{"compound": "Zn2As2S6", "space_group": "R-3, No. 148", "method": "ML-HSE", "ion-clamped dielectric constant": 6.5}